Learned estimates of DFT results for materials that may not exist (not simulated directly).

Compound; Functional; Remark; Result
In0.125Ga0.875Sb/In0.125Ga0.875As0.25Sb0.75 on GaSb(001); ML-HSE06 + spin-orbit coupling; this method failed a lab check; conduction band discontinuity ΔEc (positive if higher in In0.125Ga0.875As0.25Sb0.75) -0.24 eV
In0.6875Al0.0625Ga0.25As/CdS0.1875Se0.3125Te0.5 heterostructure on In0.84Al0.16As(001); ML-HSE06 + spin-orbit coupling; this method failed a lab check; conduction band discontinuity ΔEc (positive if higher in CdS0.1875Se0.3125Te0.5) 0.40 eV